Estimated by a model fitted to DFT

Crystal; Theory; Remark; Work of separation [J/m²]
anti-ThCr2Si2-type La2BiO2(101) on a cubic ScN(100) substrate; ML-predicted r²SCAN+rVV10; this method failed a lab check: work of separation; 0.94
spinel MgSc2S4(100) on a tetragonal Si3Ge(110) [diamond structure (100)] substrate; ML-predicted r²SCAN+rVV10; -; 1.45